Machine-learning estimates, not calculations

## α-Al2O3, B_Al-H_i pair
estimated HSE06 results
binding energy when E_F lies at the conduction band's bottom: 0.85 eV

## sphalerite ZnTe, B on Zn's site next to Cl on Te's site
ML-estimated HSE06 results
defect-pair binding energy for B_Zn(+1) + Cl_Te(+1) → B_Zn–Cl_Te(+2): -0.13 eV

## cassiterite (SnO2), complex of Li at an interstitial site and a vacancy left by a missing Sn atom at nearest-neighbour separation
ML-HSE06 results
binding energy (positive if they attract) (v_Sn(0) + Li_i(+1) → v_Sn–Li_i(+1)): 1.28 eV

## α-quartz SiO2, one Cu atom in place of a host Si atom with the N_i defect as its nearest neighbour
ML-HSE06 results
charge-neutral pair binding energy: 4.38 eV